* K2O8V2Zr in P-3: ML-r2SCAN meta-GGA electron effective mass m* 2.51 m_0
* glassy Si0.7La0.26Al0.04Ox: ML-r2SCAN meta-GGA (remark: a learned potential made the glass) energy of formation -3.14 eV/atom
* Co in Fm-3m, Pt as a dilute alloying solute: ML-r2SCAN meta-GGA ΔH_sol (elemental solute reference) -0.08 eV
* Al14Si5Zr2 in Fmmm: ML-r2SCAN meta-GGA electrical resistivity at 300 K 17.5 micro-ohm cm